Learned estimates of DFT results for real and hypothetical materials.

We ran ML-r2SCAN+rVV10 with HSE06 band edges on Ga(010) on TiO2-ended BaTiO3(001) (cubic perovskite structure) and found that its n-type barrier height is -0.02 eV.

When Fe(110) on La2SiO5(−101) (X1 oxyorthosilicate structure) is calculated with ML-r2SCAN+rVV10 with HSE06 band edges, the n-type barrier height is 2.41 eV.

We ran ML-r2SCAN+rVV10 with HSE06 band edges on Cr(110) on CdF2(111) (fluorite structure) and found that its n-type barrier height is 0.17 eV.

We ran ML-r2SCAN+rVV10 with HSE06 band edges on a Zn(0001)/WO3(010) stack and found that its n-type barrier height is 0.12 eV.